Machine-learning estimates, not calculations

surrogate r2SCAN+rVV10 gives NiAl(110) on LiCl(110) (rock salt structure) (remark: this method failed a lab check: a work of adhesion's change between two substrates) a work of separation of 0.4 J/m².
surrogate r2SCAN+rVV10 gives hexagonal Tc(10-11) on top of L12 Ni$_3$Si(110) a work of separation of 5.1 J/m².
surrogate r2SCAN+rVV10 gives trigonal Sb$_2$Te(0001) on top of rhombohedral Cs$_2$O(0001) (remark: this method failed a lab check: work of separation) a work of separation of 0.4 J/m².
surrogate r2SCAN+rVV10 gives Cmce P(010) on F-43m BeSe(110) a work of separation of 0.2 J/m².